Q: What does ML-DFT (r2SCAN) give for AlAsO4 (P-1)?
A: The Debye temperature from the mean phonon frequency is 895 K.

Q: What does ML-DFT (r2SCAN) give for Li2CoGeSe4 (Pc)?
A: The Debye temperature from the mean phonon frequency is 369 K.

Task: estimate the ML-r2SCAN+U result for CuNi(SO4)2 (C2/m).
Answer: Debye temperature from the mean phonon frequency 952 K

Task: estimate the ML-r2SCAN+rVV10 result for NOF (P21).
Answer: Debye temperature from the mean phonon frequency 912 K

Task: estimate the ML-r2SCAN+rVV10 result for beryllium zinc telluride (BeZn4Te5) (P3m1).
Answer: Debye temperature from the mean phonon frequency 301 K

Q: What does ML-DFT (r2SCAN) give for CaB2C2 (Pnnm)?
A: The Debye temperature from the mean phonon frequency is 1212 K.

Task: estimate the ML-DFT (r2SCAN) result for aluminum tungsten oxide (Al2WO6) (P4_2/mnm).
Answer: Debye temperature from the mean phonon frequency 864 K

Task: estimate the ML-r2SCAN+U result for Bi2CaSiO6 (P-1).
Answer: Debye temperature from the mean phonon frequency 677 K

Task: estimate the ML-r2SCAN+rVV10 result for molybdenum lead tungsten oxide (MoPb2WO7) (P-3m1).
Answer: Debye temperature from the mean phonon frequency 590 K

Q: What does ML-DFT (r2SCAN) give for magnesium gold hafnium oxide (MgAu2HfO4) (P2/m)?
A: The Debye temperature from the mean phonon frequency is 587 K.

Task: estimate the ML-DFT (r2SCAN) result for HfCo2 (Fd-3m).
Answer: Debye temperature from the mean phonon frequency 340 K

Q: What does ML-r2SCAN+U give for cobalt nickel oxide (CoNi2O5) (Cmcm)?
A: The Debye temperature from the mean phonon frequency is 772 K.

Task: estimate the ML-r2SCAN+U result for CoNiN4O12 (C2/c).
Answer: Debye temperature from the mean phonon frequency 1095 K

Task: estimate the ML-DFT (r2SCAN) result for magnesium zinc selenide (MgZn2Se3) (Cc).
Answer: Debye temperature from the mean phonon frequency 320 K

Q: What does ML-DFT (r2SCAN) give for La2Zr2O5Te2 (I4/mmm)?
A: The Debye temperature from the mean phonon frequency is 488 K.

Q: What does ML-r2SCAN+rVV10 give for zinc arsenide (ZnAs2) (P4_12_12)?
A: The Debye temperature from the mean phonon frequency is 329 K.

Q: What does ML-DFT (r2SCAN) give for Sr2SiO4 (Fddd)?
A: The Debye temperature from the mean phonon frequency is 724 K.

Q: What does ML-DFT (r2SCAN) give for iron gallium boride (Fe21Ga2B6) (Fm-3m)?
A: The Debye temperature from the mean phonon frequency is 520 K.

Task: estimate the ML-DFT (r2SCAN) result for Ho2ZrS5 (Pnma).
Answer: Debye temperature from the mean phonon frequency 390 K

Task: estimate the ML-r2SCAN+U result for Ca3ScRhO6 (P21/c).
Answer: Debye temperature from the mean phonon frequency 635 K

Q: What does ML-r2SCAN+rVV10 give for In5As3Se3 (Pmm2)?
A: The Debye temperature from the mean phonon frequency is 267 K.

Q: What does ML-DFT (r2SCAN) give for HfNF (P4/nmm)?
A: The Debye temperature from the mean phonon frequency is 651 K.

Q: What does ML-DFT (r2SCAN) give for potassium zinc titanium oxide (K6ZnTi2O8) (P-1)?
A: The Debye temperature from the mean phonon frequency is 529 K.

Q: What does ML-DFT (r2SCAN) give for Cs3W2O7Cl (P63/mmc)?
A: The Debye temperature from the mean phonon frequency is 548 K.